ML-DFT-PBEsol predicts that Ti2InSnC (#156) has a bulk modulus of 115 GPa. ML-r2SCAN+rVV10 gives the (1 0 1) face of Sr2CaF6 (#71) an ionization potential of 8.17 eV. ML-r2SCAN+rVV10 with HSE06 band edges predicts that the MoO3 (100) (molybdite structure)–Sb (0001) interface has an electron barrier of 0.42 eV. ML-r2SCAN+rVV10, quasi-harmonic to first order predicts that Ca3SnO (#221) has a mean linear thermal expansion at 300 K by r2SCAN of 14.5 10⁻⁶/K. ML-r2SCAN+rVV10 with HSE06 band edges predicts that R3m GeTe(11-20) on Fm-3m BaO(100), fit 2 has a valence offset (film less substrate) of 1.22 eV. ML-DFT-r2SCAN gives amorphous SiO2/HfO2 with an oxide layer of 50% Nb and 50% Ti (remark: a learned potential made the glass; this method failed a lab check; the HfO2 is largely crystalline) a threshold shift of -0.164 V. ML-r2SCAN with hybrid band edges predicts that the a-GaLuO3/GaN interface (remark: a learned potential made the glass; this method failed a lab check) has an electron barrier of 0.92 eV. ML-DFT-HSE06 predicts that N on O's site in RbNa2BO3 (Pmmn) (remark: further charges may be stable) has a transition level above valence band (0/-1) of 3.18 eV. ML-DFT-r2SCAN predicts that largely disordered CaPt on amorphous ZrO2 (remark: a learned potential made the glass) has a unrelaxed work of separation of 3.61 J/m². ML-DFT-r2SCAN gives the (1 2 1) face of Sr2BaAlO4F (#46) a surface energy of 0.99 J/m². ML-r2SCAN on a learned potential's paths predicts that Cd_{i} diffusion in Ba2CdUO6 (#225) (ion charge: 2, path: the easiest) has a migration barrier of 0.28 eV. ML-r2SCAN, quasi-harmonic to first order predicts that GdIn (#221) has a mean linear thermal expansion at 300 K by r2SCAN of 14.7 10⁻⁶/K.